Within an ML model of a dielectric-dependent hybrid + spin-orbit coupling, the La0.5Bi0.5Al0.5Sc0.5O3/LaSc0.5Ga0.5O3 heterojunction, strained to KTa0.25Sb0.75O3 (001) (remark: this method failed a lab check) is found to have a conduction band step from La0.5Bi0.5Al0.5Sc0.5O3 to LaGa0.5Sc0.5O3 of 1.96 eV. CrAlSm2S6 (space group P2_1/c) was studied in ML-r²SCAN+U, where its shear modulus of elasticity equals 48.3 GPa. ZrCa2O4 (space group C2/m) was studied in ML-DFT-r2SCAN, where its bulk modulus equals 112 GPa. Within ML-DFT-r2SCAN, the (11-23) TmB2C surface (space group R-3m) is found to have a work function Φ of 3.31 eV. Within ML-DFT-r2SCAN, La2GeAl2 (space group C2/m) is found to have a plasma energy ħω_p of 2.18 eV. a-HfAlZrOxNy (Hf:Al:Zr = 53:40:7, O:N = 71:29) was studied in ML-r²SCAN+rVV10 (remark: a learned potential made the glass), where its Young's modulus equals 163 GPa. Within ML-r²SCAN+rVV10, glassy Ge-Si-Zr-La-O (cation ratio Ge:Si:Zr:La = 45:33:12:10) (remark: a learned potential made the glass) is found to have a volumetric mass density of 3.80 g/cm^3. Sb incorporated on the Si sublattice in Ca6SiBi2 (space group P2_1/c) (in the growth that favours it most) was studied in ML-r²SCAN+rVV10 with HSE06 band edges (remark: further charges may be stable), where its formation energy with the Fermi level at midgap equals 0.17 eV. PtIrMg2La6 (space group Cm) was studied in ML-DFT-r2SCAN, where its estimated energy gap equals 0.00 eV. Within ML-RPBE, the (0001) Bi4Pd6SrTe4 surface (space group P3m1) is found to have an E_ads(C) from RPBE of 4.42 eV. Within ML-r²SCAN+rVV10 with HSE06 band edges, the orthorhombic Si2CN4 (100)/tetragonal HgCdTe2 (100) [zincblende (110)] heterointerface is found to have a valence band step from HgCdTe2 to Si2CN4 of -1.76 eV. Within ML-r²SCAN+rVV10 with HSE06 band edges, Pm-3m Ba3SnO(110) on Pnma GdAlO3(001) (remark: this method failed a lab check; 4f levels left out) is found to have a Schottky barrier height for electrons of 2.16 eV. Within ML-HSE06 + spin-orbit coupling, the In0.1875Ga0.8125As0.25Sb0.75/InSb0.25As0.75 heterojunction, strained to GaSb (001) (remark: this method failed a lab check) is found to have a valence band step from InAs0.75Sb0.25 to In0.1875Ga0.8125As0.25Sb0.75 of 0.23 eV. Sn incorporated on the C sublattice in WSi15C16 (space group Cm) (in the growth that favours it most) was studied in ML-r²SCAN with HSE06 band edges (remark: further charges may be stable), where its formation energy with the Fermi level at midgap equals 5.34 eV. Within ML-r²SCAN+rVV10 with HSE06 band edges, a film of bcc Ta (110) on cubic BaS (100) (remark: this method failed a lab check) is found to have a Schottky barrier height for electrons of 0.02 eV. crystalline HfWC2 on top of a-SiO2 was studied in ML-DFT-r2SCAN (remark: a learned potential made the glass), where its rigid work of separation equals 1.08 J/m². Within ML-DFT-r2SCAN, In4La3Ca (space group P4/mmm) is found to have a plasma energy ħω_p of 3.32 eV. cubic MgAg (110) on cubic Co2MnSi (111) was studied in ML-r²SCAN+rVV10 (remark: this method failed a lab check), where its work of separation equals 2.81 J/m². Li incorporated on the Zn sublattice in GaInZnO4 (space group Cmcm) was studied in ML-r²SCAN with HSE06 band edges (remark: further charges may be stable), where its transition level ε(−/0) measured from the VBM equals 1.22 eV. Within ML-r²SCAN+rVV10, AgClO4·H2O (space group Pbca) is found to have a shear modulus of elasticity of 9.4 GPa. Vacancy-mediated Ge self-diffusion in ReGe53 (space group F-43m) (path: the easiest) was studied in ML-r²SCAN on a learned potential's paths, where its Em equals 0.60 eV. Within ML-DFT-r2SCAN, the (131) AlZrSi surface (space group Cmcm) is found to have a work function Φ of 3.99 eV. the (001) Bi4CaSr2EuFr4 surface (space group Pmn2_1) was studied in ML-r²SCAN+rVV10, where its surface energy γ equals 0.32 J/m². Within ML-DFT-HSE06, the (21-31) In2GdO4 surface (space group R3m) (from the bulk band edges) is found to have an ionization energy of 4.79 eV. a film of tetragonal YB4 (100) on rhombohedral InGaZnO4 (11-20) was studied in ML-r²SCAN+rVV10 with HSE06 band edges (remark: this method failed a lab check), where its Schottky barrier height for electrons equals -0.05 eV. Within ML-DFT-r2SCAN, ThCu2Ba2Se5 (space group C2/m) is found to have a static k value of 15.0. ZrZnO3 (space group C2/m) was studied in ML-DFT-r2SCAN, where its bulk modulus equals 117 GPa. Within an ML model of a dielectric-dependent hybrid + spin-orbit coupling, the NaSbO3/BaTiO3 heterojunction, strained to Sr0.5Ca0.5TiO3 (001) (remark: this method failed a lab check) is found to have a valence band step from BaTiO3 to NaSbO3 of -1.30 eV. Within ML-r²SCAN+rVV10, amorphous Zn52Te22In16Al10 oxide (remark: a learned potential made the glass) is found to have a Young's modulus of 80 GPa. monolayer h-BN on a Nb2CS2 electrode was studied in ML-r²SCAN+rVV10 with HSE06 band edges (remark: this method failed a lab check), where its Schottky barrier height for electrons equals 3.98 eV. Within ML-DFT-r2SCAN, Pd4Cu3Zn2 (space group Imm2) is found to have a shear modulus of elasticity of 53 GPa. Within ML-r²SCAN with HSE06's shift, glassy germanium-silicon-tellurium (12 at.% Ge, 47 at.% Si and 41 at.% Te) (remark: a learned potential made the glass; this method failed a lab check) is found to have an estimated optical band gap (Tauc) of 0.88 eV.